{"compound": "O7Re2", "space_group": "P2_1/c, #14", "method": "ML-HSE06", "predicted band gap [eV]": 4.45}
{"compound": "Ca2GaPt4Sn3", "space_group": "P-4m2, #115", "method": "ML-HSE06", "predicted band gap [eV]": 0.00}
{"compound": "Mo17PdSe36", "space_group": "Amm2, #38", "method": "ML-HSE06+D3", "predicted band gap [eV]": 0.34}
{"compound": "Al4AuPd", "space_group": "P4/mmm, #123", "method": "ML-HSE06", "predicted band gap [eV]": 0.00}
{"compound": "Te6TiZr2", "space_group": "P-3m1, #164", "method": "ML-HSE06", "predicted band gap [eV]": 0.00}
{"compound": "Li2CO3", "space_group": "P21/m", "method": "ML-DD-r²SCANH with spin-orbit coupling", "predicted band gap [eV]": 10.09}
{"compound": "K2Cd3F8", "space_group": "R-3m", "method": "ML-HSE06", "predicted band gap [eV]": 5.83}
{"compound": "As6Bi3CsGe2O24", "space_group": "P-3, #147", "method": "ML-HSE06", "predicted band gap [eV]": 4.48}
{"compound": "Ca3LaO12V4", "space_group": "Cm, #8", "method": "ML-HSE06", "predicted band gap [eV]": 1.46}
{"compound": "Ge3NbPo4", "space_group": "P-43m, #215", "method": "ML-HSE06", "predicted band gap [eV]": 0.00}
{"compound": "SrCo4Mg2Ge4", "space_group": "I-42m", "method": "ML-HSE06", "predicted band gap [eV]": 0.00}
{"compound": "Hf16MoO48Zn15", "space_group": "P1, #1", "method": "ML-HSE06", "predicted band gap [eV]": 2.10}
{"compound": "Na3O4Sb", "space_group": "P-43n, #218", "method": "ML-HSE06", "predicted band gap [eV]": 3.98}
{"compound": "AuBrORb4", "space_group": "I4mm, #107", "method": "ML-DD-r²SCANH with spin-orbit coupling", "predicted band gap [eV]": 2.64}
{"compound": "BiBr8I2Pa2Tl", "space_group": "C2/c, #15", "method": "ML-HSE06", "predicted band gap [eV]": 2.15}
{"compound": "Ba4PtS14Sc2Ta2", "space_group": "R-3m, #166", "method": "ML-HSE06", "predicted band gap [eV]": 1.06}
{"compound": "CoNi2Sc9Te9", "space_group": "P-3m1, #164", "method": "ML-HSE06", "predicted band gap [eV]": 0.00}
{"compound": "NbSbTe6Zn", "space_group": "R-3, #148", "method": "ML-HSE06", "predicted band gap [eV]": 0.00}
{"compound": "Te2Ti3", "space_group": "I4/mmm, #139", "method": "ML-HSE06", "predicted band gap [eV]": 0.00}
{"compound": "Mg3O7Ti2", "space_group": "P-1, #2", "method": "ML-GW (G₀W₀@r²SCAN)", "predicted band gap [eV]": 5.50}
{"compound": "CsNdTe2", "space_group": "Fd-3m, #227", "method": "ML-HSE06", "remark": "4f levels left out", "predicted band gap [eV]": 1.77}
{"compound": "Ca4Cl12OsRu", "space_group": "P1, #1", "method": "ML-G0W0 with spin-orbit coupling", "predicted band gap [eV]": 2.85}
{"compound": "AlCu2GaO7Sr2", "space_group": "Ima2, #46", "method": "ML-HSE06", "predicted band gap [eV]": 3.34}
{"compound": "MoCr8", "space_group": "I4/mmm", "method": "ML-HSE06", "predicted band gap [eV]": 0.00}
{"compound": "C2H10Cr2N2O7", "space_group": "P1, #1", "method": "ML-HSE06", "predicted band gap [eV]": 4.20}
{"compound": "O6Ra2TeTi", "space_group": "Fm-3m, #225", "method": "ML-HSEsol", "predicted band gap [eV]": 2.42}
{"compound": "Br5ClHfK2", "space_group": "I4mm, #107", "method": "ML-HSE06", "predicted band gap [eV]": 4.20}
{"compound": "LaSe6TlZr2", "space_group": "P-31m, #162", "method": "ML-HSE06", "predicted band gap [eV]": 1.48}
{"compound": "FeO7SbSc2", "space_group": "Imma, #74", "method": "ML-HSE06", "predicted band gap [eV]": 3.55}
{"compound": "CaLi2O2", "space_group": "C2/c, #15", "method": "ML-HSE06", "predicted band gap [eV]": 5.82}
{"compound": "Al3F12MgNO", "space_group": "R3m, #160", "method": "ML-HSE06", "predicted band gap [eV]": 4.07}
{"compound": "CaPtO3", "space_group": "Pnn2", "method": "ML-HSE06", "predicted band gap [eV]": 2.38}